Predictions of a model fitted to DFT.

PbBi2S2Se2(001) surface (Pnma) by ML-r²SCAN+rVV10 -> surface energy 0.3 J/m²